Approximate values from a learned model for possibly hypothetical materials (not calculations):

## Rb3AgTe2 (R-3c)
ML-DD-r2SCANH with spin-orbit coupling results
predicted band gap: 3.69 eV

## Cs₄SnGe₆Si₂ (Cm)
ML-HSE06 results
predicted band gap: 2.11 eV

## Y6Sc2Mg (P42/mnm)
ML-HSE06 results
predicted band gap: 0.00 eV

## YGaF₆ (R-3m)
ML-HSE06 results
predicted band gap: 8.74 eV